Surrogate-model predictions

Calculations on the FePt(101)/BaSiO3(001) interface with estimated r²SCAN+rVV10 (remark: this method failed a lab check: work of separation) yield a separation work of 0.88 J m-2.
With estimated r²SCAN+rVV10, we obtain for the ZnAl2Te4(100)/TiNiSn(100) interface a separation work of 1.35 J m-2.
Calculations on the TaP(103)/NiSi(011) interface with estimated r²SCAN+rVV10 yield a separation work of 2.27 J m-2.
With estimated r²SCAN+rVV10, we obtain for the CdP2(110)/ZnO(11-20) interface a separation work of 0.73 J m-2.
With estimated r²SCAN+rVV10, we obtain for the V2AlC(0001)/YbPd(111) interface a separation work of 3.39 J m-2.
With estimated r²SCAN+rVV10, we obtain for the Ti2C(110)/Cd(10-10) interface a separation work of 3.35 J m-2.
With estimated r²SCAN+rVV10, we obtain for the CoAl(111)/Ti3Al(0001) interface a separation work of 4.87 J m-2.
With estimated r²SCAN+rVV10, we obtain for the Zr5Te4(110)/MnSe(100) interface (remark: this method failed a lab check: work of separation) a separation work of 0.92 J m-2.
With estimated r²SCAN+rVV10, we obtain for the Ca2PI(0001)/hexagonal BN(0001) interface a separation work of 0.18 J m-2.
With estimated r²SCAN+rVV10, we obtain for R32 Ni3S2(01-12) on P63/mmc Pt2Si3(0001) a separation work of 2.74 J m-2.
Calculations on P-3m1 SrMg2Sb2(10-11) on Pmmn CrSBr(001) with estimated r²SCAN+rVV10 yield a separation work of 0.24 J m-2.
Calculations on the YB2(10-11)/ErSb(100) interface with estimated r²SCAN+rVV10 yield a separation work of 1.52 J m-2.
With estimated r²SCAN+rVV10, we obtain for the Ag(100)/Te(10-10) interface (remark: this method failed a lab check: work of separation) a separation work of 0.98 J m-2.
With estimated r²SCAN+rVV10, we obtain for Immm V3B4(001) on Ibam Ba2ZnAs2(010) (remark: this method failed a lab check: work of separation) a separation work of 1.42 J m-2.
Calculations on the TaN(11-20) (P-6m2)/MgGeN2(010) interface with estimated r²SCAN+rVV10 (remark: this method failed a lab check: work of separation) yield a separation work of 3.36 J m-2.
Calculations on R-3m Bi2Te3(0001) on P-3m1 HfSe2(0001) with estimated r²SCAN+rVV10 yield a separation work of 0.23 J m-2.